A fitted model's guesses:

We ran an ML model of the study of a defect (r2SCAN+rVV10, against HSE06's band edges) on interstitial H in SrBiS2F [P4/nmm] (remark: further charges may be stable) and found that its defect formation enthalpy at mid-gap E_F under the growth conditions most favourable to the defect is 0.39 eV.

When a substitutional Ti impurity at the vanadium site (Ti_V) in orthorhombic bismuth vanadium tetraoxide (at the allowed chemical potentials that minimize its formation energy) is calculated with ML-r2SCAN with HSE06 band edges (remark: further charges may be stable), the formation energy for E_F in the middle of the band gap is 0.69 eV.

We ran ML-r2SCAN with HSE06 band edges on a S monovacancy (V_S) in SnGa4S7 [Pc] (at the allowed chemical potentials that minimize its formation energy) (remark: further charges may be stable) and found that its formation energy for E_F in the middle of the band gap is 1.14 eV.

When F on S's site in SnS [Pnma] (in the growth that favours it most) is calculated with ML-r2SCAN+rVV10 with HSE06 band edges (remark: further charges may be stable), the formation energy for E_F in the middle of the band gap is 0.82 eV.

When N on O's site in KTcO4 [I41/a] (in the growth that favours it most) is calculated with ML-r2SCAN with HSE06 band edges (remark: further charges may be stable), the formation energy for E_F in the middle of the band gap is 3.33 eV.

We ran ML-r2SCAN+rVV10 with HSE06 band edges on a substitutional In impurity at the Cd site (In_Cd) in SnCdCu2TeSe3 [Cm] (at the allowed chemical potentials that minimize its formation energy) (remark: further charges may be stable) and found that its formation energy for E_F in the middle of the band gap is 0.14 eV.

We ran ML-r2SCAN with HSE06 band edges on Cr on Zn's site in ZnSnO3 [R3c] (in the growth that favours it most) (remark: further charges may be stable) and found that its formation energy for E_F in the middle of the band gap is -1.37 eV.

We ran ML-r2SCAN with HSE06 band edges on a substitutional Sb impurity at the P site (Sb_P) in Ag2P3 [C2/m] (at the allowed chemical potentials that minimize its formation energy) (remark: further charges may be stable) and found that its formation energy for E_F in the middle of the band gap is 0.28 eV.

We ran an ML model of the study of a defect (r2SCAN, against HSE06's band edges) on a substitutional P impurity at the I site (P_I) in Tl2RbI3 [P-3m1] (remark: further charges may be stable) and found that its defect formation enthalpy at mid-gap E_F under the growth conditions most favourable to the defect is 1.99 eV.

We ran ML-r2SCAN+rVV10 with HSE06 band edges on a S monovacancy (V_S) in CrAuS4 [P2/m] (at the allowed chemical potentials that minimize its formation energy) (remark: further charges may be stable) and found that its formation energy for E_F in the middle of the band gap is 1.49 eV.

When a substitutional Sb impurity at the Te site (Sb_Te) in ordered ZnTe0.5Se0.5 [Cm] (at the allowed chemical potentials that minimize its formation energy) is calculated with ML-r2SCAN+rVV10 with HSE06 band edges (remark: further charges may be stable), the formation energy for E_F in the middle of the band gap is 0.46 eV.

When interstitial H (H_i) in Al2La2SrO7 [I4/mmm] (at the allowed chemical potentials that minimize its formation energy) is calculated with ML-r2SCAN with HSE06 band edges (remark: further charges may be stable), the formation energy for E_F in the middle of the band gap is 0.96 eV.

We ran ML-r2SCAN with HSE06 band edges on Mg on Cu's site in Cu3PS4 [Pmn21] (in the growth that favours it most) (remark: further charges may be stable) and found that its formation energy for E_F in the middle of the band gap is 1.27 eV.

When a substitutional K impurity at the Ba site (K_Ba) in Ba3P2Se8 [P2_1/c] (at the allowed chemical potentials that minimize its formation energy) is calculated with ML-r2SCAN+rVV10 with HSE06 band edges (remark: further charges may be stable), the formation energy for E_F in the middle of the band gap is -0.02 eV.

When a native O interstitial (O_i) in YLa3O6 [Ia-3] (at the allowed chemical potentials that minimize its formation energy) is calculated with ML-r2SCAN with HSE06 band edges (remark: further charges may be stable), the formation energy for E_F in the middle of the band gap is -0.09 eV.

We ran ML-r2SCAN+rVV10 with HSE06 band edges on a native O interstitial (O_i) in MoSeO [P6_3mc] (at the allowed chemical potentials that minimize its formation energy) (remark: further charges may be stable) and found that its formation energy for E_F in the middle of the band gap is 2.88 eV.

We ran ML-r2SCAN with HSE06 band edges on a native O interstitial (O_i) in Cd2Cu2O5 [I4_1/amd] (at the allowed chemical potentials that minimize its formation energy) (remark: further charges may be stable) and found that its formation energy for E_F in the middle of the band gap is 1.75 eV.

We ran ML-r2SCAN with HSE06 band edges on a S monovacancy (V_S) in Y2H4S [R-3m] (at the allowed chemical potentials that minimize its formation energy) (remark: further charges may be stable) and found that its formation energy for E_F in the middle of the band gap is 0.67 eV.

When a substitutional Ni impurity at the Cu site (Ni_Cu) in Cu2Mg6SiTe4Se5 [Cm] is calculated with an ML model of the study of a defect (r2SCAN, against HSE06's band edges) (remark: further charges may be stable), the defect formation enthalpy at mid-gap E_F under the growth conditions most favourable to the defect is 0.85 eV.

We ran ML-r2SCAN with HSE06 band edges on a substitutional Tm impurity at the Sn site in Sn4TeO7 [P622, hexagonal] (in the growth environment that most promotes this defect) (remark: further charges may be stable) and found that its formation energy for E_F in the middle of the band gap is 1.63 eV.

We ran an ML model of the study of a defect (r2SCAN, against HSE06's band edges) on a substitutional S impurity at the O site (S_O) in SnCa3O [Pm-3m] (remark: further charges may be stable) and found that its defect formation enthalpy at mid-gap E_F under the growth conditions most favourable to the defect is 1.61 eV.

When a substitutional La impurity at the Ba site (La_Ba) in AgYBaSe3 [Cmcm] (at the allowed chemical potentials that minimize its formation energy) is calculated with ML-r2SCAN+rVV10 with HSE06 band edges (remark: further charges may be stable), the formation energy for E_F in the middle of the band gap is 0.64 eV.

We ran an ML model of the study of a defect (r2SCAN+rVV10, against HSE06's band edges) on a substitutional In impurity at the Sb site (In_Sb) in ordered Ga0.5Al0.5Sb [P-4m2] (remark: further charges may be stable) and found that its defect formation enthalpy at mid-gap E_F under the growth conditions most favourable to the defect is 1.60 eV.

We ran ML-r2SCAN with HSE06 band edges on F on O's site in HfW2O8 [P213] (in the growth that favours it most) (remark: further charges may be stable) and found that its formation energy for E_F in the middle of the band gap is -0.30 eV.